{"formula": "amorphous Si41Zn38Ti21 oxide", "xc": "ML-r2SCAN with HSE06's shift", "remark": "a learned potential made the glass; this method failed a lab check", "estimated Tauc-plot optical bandgap [eV]": 4.45}
{"formula": "a-Al0.61Ta0.24Si0.15O1.81", "xc": "ML-r2SCAN with HSE06's shift", "remark": "a learned potential made the glass; this method failed a lab check", "estimated Tauc-plot optical bandgap [eV]": 5.09}
{"formula": "amorphous Si55Ti45 oxide", "xc": "ML-r2SCAN with HSE06's shift", "remark": "a learned potential made the glass; this method failed a lab check", "estimated Tauc-plot optical bandgap [eV]": 4.59}
{"formula": "amorphous Al77Ti13Co10 oxynitride with 20% N", "xc": "ML-r2SCAN with HSE06's shift", "remark": "a learned potential made the glass; this method failed a lab check", "estimated Tauc-plot optical bandgap [eV]": 3.85}
{"formula": "a-Si0.71Ti0.17Y0.12O1.94", "xc": "ML-r2SCAN with HSE06's shift", "remark": "a learned potential made the glass; this method failed a lab check", "estimated Tauc-plot optical bandgap [eV]": 4.73}
{"formula": "amorphous La60B40 oxynitride with 27% N", "xc": "ML-r2SCAN with HSE06's shift", "remark": "a learned potential made the glass; this method failed a lab check", "estimated Tauc-plot optical bandgap [eV]": 3.90}
{"formula": "a-Ge0.15Sb0.22Te0.16Se0.47", "xc": "ML-r2SCAN with HSE06's shift", "remark": "a learned potential made the glass; this method failed a lab check", "estimated Tauc-plot optical bandgap [eV]": 1.23}
{"formula": "a-Si0.68P0.18B0.14O2.02", "xc": "ML-r2SCAN with HSE06's shift", "remark": "a learned potential made the glass; this method failed a lab check", "estimated Tauc-plot optical bandgap [eV]": 7.92}
{"formula": "amorphous Hf91Al9 oxynitride with 25% N", "xc": "ML-r2SCAN with HSE06's shift", "remark": "a learned potential made the glass; this method failed a lab check", "estimated Tauc-plot optical bandgap [eV]": 3.84}
{"formula": "amorphous Ge52Te48", "xc": "ML-r2SCAN with HSE06's shift", "remark": "a learned potential made the glass; this method failed a lab check", "estimated Tauc-plot optical bandgap [eV]": 0.34}
{"formula": "a-Nb0.05Te0.53S0.42", "xc": "ML-r2SCAN with HSE06's shift", "remark": "a learned potential made the glass; this method failed a lab check", "estimated Tauc-plot optical bandgap [eV]": 0.65}
{"formula": "amorphous Nb51Ti49 oxynitride with 12% N", "xc": "ML-r2SCAN with HSE06's shift", "remark": "a learned potential made the glass; this method failed a lab check", "estimated Tauc-plot optical bandgap [eV]": 3.58}
{"formula": "a-Sn0.06Ge0.42Te0.52", "xc": "ML-r2SCAN with HSE06's shift", "remark": "a learned potential made the glass; this method failed a lab check", "estimated Tauc-plot optical bandgap [eV]": 0.28}
{"formula": "a-W0.53Na0.34Si0.13O2.02", "xc": "ML-r2SCAN with HSE06's shift", "remark": "a learned potential made the glass; this method failed a lab check", "estimated Tauc-plot optical bandgap [eV]": 4.42}
{"formula": "amorphous silicon boron yttrium oxynitride (B/(Si+B+Y) = 0.16, Y/(Si+B+Y) = 0.1, N/(N+O) = 0.25)", "xc": "ML-r2SCAN with HSE06's shift", "remark": "a learned potential made the glass; this method failed a lab check", "estimated Tauc-plot optical bandgap [eV]": 5.35}
{"formula": "amorphous P37Mg32Si31 oxide", "xc": "ML-r2SCAN with HSE06's shift", "remark": "a learned potential made the glass; this method failed a lab check", "estimated Tauc-plot optical bandgap [eV]": 6.98}
{"formula": "amorphous silicon yttrium lanthanum oxynitride (Y/(Si+Y+La) = 0.29, La/(Si+Y+La) = 0.09, N/(N+O) = 0.62)", "xc": "ML-r2SCAN with HSE06's shift", "remark": "a learned potential made the glass; this method failed a lab check", "estimated Tauc-plot optical bandgap [eV]": 4.21}
{"formula": "a-Ge0.08Sb0.3Te0.16Se0.46", "xc": "ML-r2SCAN with HSE06's shift", "remark": "a learned potential made the glass; this method failed a lab check", "estimated Tauc-plot optical bandgap [eV]": 1.20}
{"formula": "a-Sb0.23Te0.69Se0.08", "xc": "ML-r2SCAN with HSE06's shift", "remark": "a learned potential made the glass; this method failed a lab check", "estimated Tauc-plot optical bandgap [eV]": 0.53}
{"formula": "amorphous hafnium silicon aluminum oxynitride (Si/(Hf+Si+Al) = 0.29, Al/(Hf+Si+Al) = 0.29, N/(N+O) = 0.39)", "xc": "ML-r2SCAN with HSE06's shift", "remark": "a learned potential made the glass; this method failed a lab check", "estimated Tauc-plot optical bandgap [eV]": 4.06}
{"formula": "a-Si0.42Se0.24S0.34", "xc": "ML-r2SCAN with HSE06's shift", "remark": "a learned potential made the glass; this method failed a lab check", "estimated Tauc-plot optical bandgap [eV]": 2.58}
{"formula": "a-In0.29Ge0.22Se0.49", "xc": "ML-r2SCAN with HSE06's shift", "remark": "a learned potential made the glass; this method failed a lab check", "estimated Tauc-plot optical bandgap [eV]": 0.69}
{"formula": "a-Al2O3–BaO–HfO2 (29 mol% Al2O3, 43.9 mol% BaO, 27.1 mol% HfO2)", "xc": "ML-r2SCAN with HSE06's shift", "remark": "a learned potential made the glass; this method failed a lab check", "estimated Tauc-plot optical bandgap [eV]": 5.42}
{"formula": "amorphous Bi77Ta23 oxide", "xc": "ML-r2SCAN with HSE06's shift", "remark": "a learned potential made the glass; this method failed a lab check", "estimated Tauc-plot optical bandgap [eV]": 3.45}
{"formula": "a-Zn0.49W0.24Ge0.19In0.08O1.71", "xc": "ML-r2SCAN with HSE06's shift", "remark": "a learned potential made the glass; this method failed a lab check", "estimated Tauc-plot optical bandgap [eV]": 3.99}
{"formula": "a-Sr0.3Hf0.3Zr0.27Al0.13O1.64", "xc": "ML-r2SCAN with HSE06's shift", "remark": "a learned potential made the glass; this method failed a lab check", "estimated Tauc-plot optical bandgap [eV]": 5.42}
{"formula": "a-Al0.64B0.18Zr0.12Si0.06O1.59", "xc": "ML-r2SCAN with HSE06's shift", "remark": "a learned potential made the glass; this method failed a lab check", "estimated Tauc-plot optical bandgap [eV]": 5.67}
{"formula": "amorphous Si53Mo39Ti8 oxide", "xc": "ML-r2SCAN with HSE06's shift", "remark": "a learned potential made the glass; this method failed a lab check", "estimated Tauc-plot optical bandgap [eV]": 4.27}
{"formula": "amorphous Cu54Si46 oxide", "xc": "ML-r2SCAN with HSE06's shift", "remark": "a learned potential made the glass; this method failed a lab check", "estimated Tauc-plot optical bandgap [eV]": 4.13}
{"formula": "amorphous W7Se80S13", "xc": "ML-r2SCAN with HSE06's shift", "remark": "a learned potential made the glass; this method failed a lab check", "estimated Tauc-plot optical bandgap [eV]": 1.44}
{"formula": "a-W0.41Si0.35Se0.24", "xc": "ML-r2SCAN with HSE06's shift", "remark": "a learned potential made the glass; this method failed a lab check", "estimated Tauc-plot optical bandgap [eV]": 2.15}
{"formula": "a-Al0.32As0.37Se0.31", "xc": "ML-r2SCAN with HSE06's shift", "remark": "a learned potential made the glass; this method failed a lab check", "estimated Tauc-plot optical bandgap [eV]": 1.90}